# A fitted model's guesses (not calculations)

[ML-r2SCAN+U] GaVMoO6 (space group P42nm, #102), 300 K: four-phonon percentage of the total scattering rate of heat-carrying phonons = 9
[ML-r2SCAN] C16H18NPS2 (space group P-1, #2), 300 K: four-phonon percentage of the total scattering rate of heat-carrying phonons = 19
[ML-r2SCAN] Sr4Zr3O10 (space group I4/mmm, #139), 300 K: four-phonon percentage of the total scattering rate of heat-carrying phonons = 27
[ML-r2SCAN+U] PbGaO(PO4) (space group C2/c, #15), 300 K: four-phonon percentage of the total scattering rate of heat-carrying phonons = 15
[ML-r2SCAN+U] sodium nickel orthophosphate (NaNiPO4) (space group P21/c, #14), 300 K: four-phonon percentage of the total scattering rate of heat-carrying phonons = 15
[ML-r2SCAN] BaCaAl4O8 (space group Imm2), at 300 K: four-phonon percentage of the total scattering rate of heat-carrying phonons = 8
[ML-r2SCAN] PrZnAsO (space group P4/nmm, #129), 300 K: four-phonon percentage of the total scattering rate of heat-carrying phonons = 8
[ML-r2SCAN] Sr6PdIr2O12 (space group C2/m, #12), 300 K: four-phonon percentage of the total scattering rate of heat-carrying phonons = 12